Estimated by a model fitted to DFT

At the ML-predicted HSE06 level, the 1NN complex of substitutional Ca on the Si site with interstitial Si in alpha-quartz SiO2 (P3221) shows a fixed-charge binding energy (q = +2) of 3.9 eV.
At the ML-estimated HSE06 level, one Be atom in an interstitial position immediately neighbouring a single Zr atom replacing Si in HfSiO4 (I41/amd) shows an association energy for Zr_Si(-1) + Be_i(-2) → Zr_Si–Be_i(-3) of 0.99 eV.
According to ML-estimated HSE06, a C_O substitution next to Lu in place of one Be atom in wurtzite BeO has a binding energy (positive if they attract) (C_O(-2) + Lu_Be(+1) → C_O–Lu_Be(-1)) of 2.64 eV.
At the ML-HSE06 level, an iodine atom occupying an oxygen site next to an extra, interstitial lithium atom in sinoite (Si2N2O) shows a binding energy when E_F lies at mid-gap of -0.46 eV.
At the estimated HSE06 level, aluminum substituting for indium next to a sodium atom at an interstitial site in bixbyite In2O3 (Ia-3) shows a binding energy for all-neutral constituents of 0.22 eV.
According to ML-predicted HSE06, the Fe_Ga-Te_O complex in monoclinic Ga2O3 has an energy released by the reaction Fe_Ga(0) + Te_O(+4) → Fe_Ga–Te_O(+4) of 0.37 eV.
According to ML-predicted HSE06, substitutional Be on the Ti site next to N substituting for O in rutile TiO2 (P42/mnm) has a pair binding energy (Be_Ti(-2) + N_O(-1) → Be_Ti–N_O(-3)) of -0.28 eV.
At the ML-predicted HSE06 level, a Se atom occupying a Si site beside Ga on the Si site in diamond cubic Si (Fd-3m) shows a binding energy for Ga_Si(-1) + Se_Si(+1) → Ga_Si–Se_Si(0) of 0.99 eV.
At the ML-predicted HSE06 level, the Ca_La-Si_La complex in rhombohedral LaAlO3 shows an energy released by the reaction Ca_La(-1) + Si_La(-1) → Ca_La–Si_La(-2) of 0.02 eV.
According to estimated HSE06, the nearest-neighbour pair of the C_O substitutional defect and one Na atom in place of a host Hf atom in HfO2 (Pca21) has a E_B (neutral) of 7.64 eV.
According to ML-predicted HSE06, an extra, interstitial F atom beside a Be_Zr substitution in monoclinic ZrO2 (P21/c) has a defect-pair binding energy for Be_Zr(0) + F_i(-1) → Be_Zr–F_i(-1) of 1.84 eV.
According to estimated HSE06, Ti occupying one Al site in the first coordination shell of the B-on-Al substitution in theta-Al2O3 has a binding energy (positive if they attract) (B_Al(0) + Ti_Al(+1) → B_Al–Ti_Al(+1)) of 0.17 eV.
According to ML-HSE06, gallium replacing a germanium atom beside carbon replacing an oxygen atom in rutile GeO2 has a pair binding energy (C_O(+2) + Ga_Ge(-1) → C_O–Ga_Ge(+1)) of 1.18 eV.
At the ML-HSE06 level, B on Zn's site next to a vacancy of Ga in InGaZnO4 (P2/m) (an ordered alloy) shows a binding energy of the pair in charge state -2 of 1.49 eV.
According to ML-estimated HSE06, the 1NN complex of the N-on-S substitution with the K-on-W substitution in bulk 2H-WS2 has a defect-pair binding energy for K_W(0) + N_S(0) → K_W–N_S(0) of 1.34 eV.
According to surrogate HSE06, the Sc_Ga substitutional defect adjacent to one P atom in place of a host Ga atom in zinc-blende GaSb has an association energy for P_Ga(+2) + Sc_Ga(0) → P_Ga–Sc_Ga(+2) of 0.1 eV.
According to ML-predicted HSE06, the Zn monovacancy adjacent to Ge on the Zn sublattice in zinc-blende ZnTe has a binding energy (Fermi level at the conduction band's bottom) of 0.12 eV.
According to estimated HSE06, Ca on Al's site next to Te on N's site in wurtzite AlN has an energy gain upon Ca_Al(0) + Te_N(+2) → Ca_Al–Te_N(+2) of 1.94 eV.
According to surrogate HSE06 hybrid DFT, a vanadium-on-silicon substitution next to a gallium-on-carbon substitution in 4H-CSi (P6₃mc) has a binding energy Eb ((Ga_C-vanadium_Si)× from Ga_C× + vanadium_Si×, isolated defects minus complex) of 1.52 eV.
According to ML-estimated HSE06, a nearest-neighbor pair of C replacing a Hf atom and As in place of one O atom in HfZrO4 (Pc) (an ordered alloy) has a binding energy (positive if they attract) (between neutral defects) of 2.44 eV.
According to ML-predicted HSE06, a complex of one Ga atom in place of a host As atom and a single Sb atom replacing Ga at nearest-neighbour separation in ZB GaAs has an association energy for Ga_As(-1) + Sb_Ga(+2) → Ga_As–Sb_Ga(+1) of 1.24 eV.
According to ML-predicted HSE06, the first-neighbour pair formed by Ge substituting for W and substitutional Ta on the W site in 2H-WSe2 (P63/mmc) has a Fermi-level-dependent binding energy at the valence band's top of 0.01 eV.
At the ML-estimated HSE06 level, a complex of indium on the magnesium site and a chlorine interstitial in B1 MgO shows an energy released by the reaction In_Mg(+1) + Cl_i(+1) → In_Mg–Cl_i(+2) of -0.45 eV.
According to ML-HSE06, the first-neighbour pair formed by a single O interstitial and B substituting for Sn in alpha-SnO has a binding energy (positive if they attract) (between neutral defects) of 0.8 eV.